Estimates, from a fitted model

# ML-estimated hardness [GPa]; ML-estimated volume per atom [Å³]; ML-estimated Debye temperature θ_D [K]; ML-estimated highest phonon frequency ω_max [cm⁻¹]; ML-estimated melting temperature T_m [K]
LiAlSmS3 is 3.20 20.3 331 448 1400
Sr2DySbO6 is 7.3 14.10 456 745 2500
Al1.01Ho1.99NbO7 is 11.9 11.72 501 880 2200
Co12Ge5 is 6.4 11.63 388 302 1300
P6_3/mmc HfCu5Si2 is 6.2 13.12 380 359 1400
Se2SnC is 1.11 22.9 173 978 770
Ti0.94Zr0.06 is 2.49 17.93 377 243 1800
Fe5Si2 is 6.3 11.20 531 358 1600